* Cs2AgNdBr6 (Aem2): ML-r2SCAN+rVV10 electron density-of-states effective mass 1.63 mₑ
* Cs3SbO4 (Pnma): ML-r2SCAN+rVV10 and r2SCAN vibrational frequency with the highest IR intensity 698 cm-1
* YCu7Pd6Rh2 (P4/mmm): ML-r2SCAN P(EF) -38 %
* beta-MgSO4, at 300 K: ML-r2SCAN+U median phonon MFP for thermal transport 13.4 nm
* Al0.72Zr0.1Hf0.09La0.09O1.595 glass: ML-r2SCAN+rVV10 (remark: a learned potential made the glass) mean number of nearest neighbours around a cation 5.16
* Ca2PdCu6Al3 (P2/m): ML-r2SCAN theoretical density 5.60 g/cm³
* LaSc6Ni4 (P-6m2): ML-r2SCAN r.m.s. Fermi speed 2.28 ×10⁵ m/s
* HfSeO5 (C2/c), at 300 K: ML-r2SCAN 100 × κC/(κP + κC) 8.7
* Ba7Sc2In7Ge7B (Pm): ML-r2SCAN intensity reflection coefficient at 633 nm 50.2 %
* C19H16KTiO (P212121): ML-r2SCAN+rVV10 shifted to the HSE06 gap threshold energy for direct absorption of 10 per micrometer 4.04 eV
* Ti3Fe6C2N2O3 (P63/mmc): ML-r2SCAN elastic modulus c11 361 GPa
* ZnGeBr6(0001) surface (R-3): ML-r2SCAN energy of occupied surface states above the valence band maximum 0.201 eV
* PtAs2O6(001) surface (P212121), from the bulk band edges: ML-HSE06 EA 5.52 eV
* ZnTe(110)/Ba2In2O5(100): ML-r2SCAN+rVV10 with HSE06 band edges conduction band lineup (film measured from the substrate) 0.47 eV
* CoIn2O4 (Fd-3m): ML-r2SCAN+U and HSE06 optical polarizability 10.7 Å³ per formula unit
* ZrNbMoPt (I-43m): ML-r2SCAN energy of the lowest-lying plasmon 12.5 eV